These calculated values have been blurred a little, so none is exact

approximate HSE06 predicts that a carbon divacancy in 3C-SiC (#216) has a (+/2+) charge transition level below the CBM of 0.86 eV.